Surrogate-model predictions

Task: estimate the ML-predicted r²SCAN+rVV10 result for P63/m Nb3S4(10-10) on F-43m InSb(100) (remark: this method failed a lab check: work of separation).
Answer: ideal work of separation (W_sep) 1.24 J m-2